Estimated by a model fitted to DFT

| Crystal | Case | Method | Pairing energy (Al_W^- + Ca_W^0 -> (Al_W-Ca_W)^-, positive = bound) [eV] |
|---|---|---|---|
| 2H-tungsten diselenide | Al_W–Ca_W pair | surrogate HSE06 | 1.05 |